These calculated values have been blurred a little, so none is exact

| Crystal | Case | Theory | Remark | Result |
|---|---|---|---|---|
| c-indium(III) oxide | Hf_{In}–C_{O} center | approximate HSE06 | - | complex binding energy for (C_{O}-Hf_{In})× formed from C_{O}•• + Hf_{In}• + 3 e⁻ (energy released on pairing) -0.51 eV |
| ferroelectric orthorhombic hafnia | Y_{Hf}–C_{O} center | approximate HSE06 | - | complex binding energy for (C_{O}-Y_{Hf})× formed from C_{O}• + Y_{Hf}′ (energy released on pairing) 0.32 eV |
| anatase titania | Y_{Ti}–Mg_{Ti} center | approximate HSE06 | the host may rearrange around Mg_Ti–Y_Ti(0) | complex binding energy for neutral defects (energy released on pairing) 0.9 eV |
| 4H-silicon carbide | Hᵢ–S_{C} center | approximate HSE06 | - | complex binding energy for neutral defects (energy released on pairing) 3.09 eV |